Machine-learned estimates follow: all values approximate what the named method would give, and none is a calculation or measurement. Some random noise has been added.

The ML-predicted DFT-r2SCAN segregation energy (best interface site versus semiconductor bulk, negative values favour pile-up) for a single Ni interstitial sitting between the amorphous La0.6Al0.4O1.5 film and the Ge (001) surface (remark: an idealized interface; a learned potential made the glass) is -1.4 eV.
The entry for germanium-site lithium complexed with germanium-site vanadium in zinc-blende Si0.5Ge0.5 (ordered alloy) records the ML-predicted DFT-HSE06 pair binding energy for neutral defects (energy released on pairing) as 1.5 eV.
ML-predicted r2SCAN+rVV10 puts the work of adhesion (energy per area to part the interface into relaxed surfaces, leaving the impurity where the energy is lower) for Rh (111) deposited over Mn at an areal density of 8.2 nm^-2 on rutile-structured IrO2 (101) (remark: this method has passed no lab check, and failed one on pairs that react) at 3.7 J/m^2.
Note on the Li interstitial added to a vacancy with three Si on neighbouring lattice sites in diamond-cubic Ge (Fd-3m) (remark: all defects neutral): interstitial trapping energy with ML-predicted DFT-HSE06 is 1.7 eV.
The ML-predicted DFT-HSE06 functional places the binding energy (positive if they attract) (between neutral defects) for a La_{Al}-Ru_{i} pair in θ-alumina (C2/m) at about 0.38 eV.
In the case of the complex formed when interstitial W joins the dopant-decorated vacancy S4V in diamond cubic Si (Fd-3m) (remark: all defects neutral), the binding energy of the added interstitial from ML-predicted DFT-HSE06 is 0.2 eV.
Estimated interfacial dopant segregation energy for the Au_i defect at an interface site in the Re/Si (110) stack (remark: an idealized interface) (ML-predicted DFT-r2SCAN): -2.1 eV.
Evaluating the bulk-to-interface transfer energy (dopant energy at the best interface site minus that in the semiconductor) for the EuSi2/Si (110) heterointerface hosting Ni at an interstitial site (remark: an idealized interface) with ML-predicted DFT-r2SCAN gives -1.8 eV.
For In (101)/FeB-structured HfSi (111) with B at 1.00 monolayer coverage between film and substrate (remark: this method has passed no lab check, and failed one on pairs that react), the ML-predicted r2SCAN+rVV10 relaxed separation work is 1.0 J/m^2.
The value we adopt for the ML-predicted DFT-r2SCAN minimum segregation energy (interface minus semiconductor interior, at the most favourable site) of interstitial H in the interfacial region of Pt/Ge (110) (remark: an idealized interface) is about -0.85 eV.
Question: For an interface holding Zr at a dose of 5.7e14 cm^-2 between Ag (001) and rock salt-structured ZrN (001) (remark: not checked against measurements), what is the work of separation (relaxed, with the impurity staying on whichever surface gives the lower energy) in ML-predicted DFT-r2SCAN? Answer: about 2.19 J/m^2.
Next is one Zn atom in an interstitial position at the interface of Ge (001) with an overlayer of amorphous HfO2 (remark: an idealized interface; a learned potential made the glass), where ML-predicted DFT-r2SCAN puts the segregation energy (dopant energy at the best interface site minus that inside the semiconductor) at -2.7 eV.
For the work of separation (relaxed, with the impurity staying on whichever surface gives the lower energy) of the Mo (110)/rock salt-structured NbC (001) junction incorporating 7.0 C atoms per square nanometre (remark: not checked against measurements), ML-predicted DFT-r2SCAN yields 3.0 J/m^2.
For reference, the ML-predicted DFT-HSE06 binding energy of the complex for neutral defects (positive means attraction) for the Co–Zr complex (Co(i)–Zr(i)) in monoclinic HfO2 (P21/c) is about -0.03 eV.
With the ML-predicted DFT-r2SCAN functional, the segregation energy per atom (most stable interface position minus a position inside the semiconductor) for a single Nb interstitial at the interface of Mg (hcp) on SiGe (110) (remark: an idealized interface) works out to -1.1 eV.
